Values estimated by a neural network for possibly hypothetical materials:

ML-r2SCAN+rVV10 predicts that monolayer ZrSe3 on Bi(0001) has an unrelaxed work of separation W_sep of 0.5 J/m2.

ML-r2SCAN+rVV10 predicts that the VS2/WSe2 monolayer junction has an unrelaxed work of separation W_sep of 0.3 J/m2.

ML-r2SCAN+rVV10 predicts that the PtTe2/PbI2 monolayer junction has an unrelaxed work of separation W_sep of 0.2 J/m2.

ML-r2SCAN+rVV10 gives the TaN(100)/MoSi2N4 monolayer junction an unrelaxed work of separation W_sep of 0.9 J/m2.

ML-r2SCAN+rVV10 predicts that the HfTe2/α-In2Se3 monolayer (octahedral In down) junction has an unrelaxed work of separation W_sep of 0.3 J/m2.

ML-r2SCAN+rVV10 gives monolayer antimonene on W(100) an unrelaxed work of separation W_sep of 4.6 J/m2.

ML-r2SCAN+rVV10 predicts that the Ru(0001)/SnS2 monolayer junction has an unrelaxed work of separation W_sep of 6.3 J/m2.

ML-r2SCAN+rVV10 gives monolayer α-In2Se3 (tetrahedral In down) on V(110) an unrelaxed work of separation W_sep of 5.7 J/m2.

ML-r2SCAN+rVV10 predicts that monolayer Sb2Te3 on Ag(111) has an unrelaxed work of separation W_sep of 0.8 J/m2.

ML-r2SCAN+rVV10 predicts that the Ag(110)/SnSe2 monolayer junction has an unrelaxed work of separation W_sep of 1.1 J/m2.

ML-r2SCAN+rVV10 gives monolayer MoSSe (S side down) on NbSe2 an unrelaxed work of separation W_sep of 0.3 J/m2.

ML-r2SCAN+rVV10 gives the W(111)/InSe monolayer junction an unrelaxed work of separation W_sep of 4.4 J/m2.

ML-r2SCAN+rVV10 predicts that monolayer WSSe (Se side down) on NiSi2(111) has an unrelaxed work of separation W_sep of 0.4 J/m2.

ML-r2SCAN+rVV10 gives monolayer WSSe (Se side down) on Tl(10-10) an unrelaxed work of separation W_sep of 0.4 J/m2.

ML-r2SCAN+rVV10 gives the RuAl(110)/GeSe monolayer junction an unrelaxed work of separation W_sep of 3.1 J/m2.

ML-r2SCAN+rVV10 predicts that the Pt3Sn(111)/HfSe2 monolayer junction has an unrelaxed work of separation W_sep of 0.8 J/m2.

ML-r2SCAN+rVV10 predicts that monolayer SnS on Rh(110) has an unrelaxed work of separation W_sep of 3.7 J/m2.

ML-r2SCAN+rVV10 predicts that the RuO2(110)/WSi2N4 monolayer junction has an unrelaxed work of separation W_sep of 0.4 J/m2.

ML-r2SCAN+rVV10 gives the Ni(111)/WSi2N4 monolayer junction an unrelaxed work of separation W_sep of 0.5 J/m2.

ML-r2SCAN+rVV10 gives the ZrSiSe/BiOCl monolayer junction an unrelaxed work of separation W_sep of 0.2 J/m2.

ML-r2SCAN+rVV10 gives the PtTe/Bi2Te3 monolayer junction an unrelaxed work of separation W_sep of 0.3 J/m2.

ML-r2SCAN+rVV10 predicts that the ZrTe2/α-In2Se3 monolayer (tetrahedral In down) junction has an unrelaxed work of separation W_sep of 0.3 J/m2.

ML-r2SCAN+rVV10 gives the Sn(100)/HfS2 monolayer junction an unrelaxed work of separation W_sep of 0.4 J/m2.

ML-r2SCAN+rVV10 gives the Cd(10-10)/GeS monolayer junction an unrelaxed work of separation W_sep of 0.5 J/m2.